Machine-learning estimates, not calculations

surrogate HSE06 run on monoclinic HfO₂, complex formed by Ta substituting for Hf and a vanadium interstitial defect (remark: shallow levels aren't counted) finished: transition level ε(-/0) measured from the VBM = 4.84 eV